Machine-learning estimates, not calculations

crystal & functional & remark & work of separation [J/m²] \\
\hline
MgCN$_{2}$ (01$\bar{1}$2) on MgTe$_{2}$ (100) & ML-r2SCAN+rVV10 & - & 0.4 \\
Au (111) on a N-terminated Ti$_{3}$AlN (111) substrate & ML-r2SCAN+rVV10 & this method has passed no lab check, and failed one on pairs that react & 2.2 \\
IrO$_{2}$ (110) on Bi$_{2}$OS$_{2}$ (001) & ML-r2SCAN+rVV10 & this method failed a lab check: work of separation & 1.2 \\
NaMgF$_{3}$ (001) on SiGe (110) & ML-r2SCAN+rVV10 & - & 0.9 \\